Estimated by a model fitted to DFT

Q: What does surrogate r²SCAN+rVV10 give for monoclinic Gd<sub>3</sub>BiO<sub>3</sub>(100) on cubic BaSnO<sub>3</sub>(110)?
A: The work of separation is 2.24 J/m².

Task: estimate the surrogate r²SCAN+rVV10 result for bcc Nb(110) on NaCl-type HoS(100).
Answer: work of separation 2.22 J/m²

Task: estimate the surrogate r²SCAN+rVV10 result for Pnma NiSi(011) on P4/mmm K2PdCl4(111) (remark: this method failed a lab check: work of separation).
Answer: work of separation 1.34 J/m²

Task: estimate the surrogate r²SCAN+rVV10 result for rhombohedral KYS<sub>2</sub>(0001) on orthorhombic CaBr<sub>2</sub>(010).
Answer: work of separation 0.13 J/m²

Task: estimate the surrogate r²SCAN+rVV10 result for hexagonal Ru(10-11) on cubic TbHg(110).
Answer: work of separation 3.65 J/m²

Q: What does surrogate r²SCAN+rVV10 give for cubic SrO(100) on orthorhombic FeSe<sub>2</sub>(101)?
A: The work of separation is 0.48 J/m².

Task: estimate the surrogate r²SCAN+rVV10 result for trigonal AgScSe<sub>2</sub>(0001) on orthorhombic BaPdS<sub>2</sub>(010).
Answer: work of separation 1.25 J/m²

Q: What does surrogate r²SCAN+rVV10 give for tetragonal ZrSiSe(001) on tetragonal MoO<sub>2</sub>(100)?
A: The work of separation is 0.3 J/m².

Q: What does surrogate r²SCAN+rVV10 give for hexagonal ZrB<sub>2</sub>(10-11) on cubic Laves phase PrPt<sub>2</sub>(110)?
A: The work of separation is 3.43 J/m².

Task: estimate the surrogate r²SCAN+rVV10 result for α-W(111) on α-Ga(100).
Answer: work of separation 3.7 J/m²

Task: estimate the surrogate r²SCAN+rVV10 result for R-3m CaCN2(01-12)/I-42m Cu2ZnGeS4(001).
Answer: work of separation 0.62 J/m²

Q: What does surrogate r²SCAN+rVV10 give for cubic SrS(100) on hexagonal SrCuAs(10-10)?
A: The work of separation is 0.86 J/m².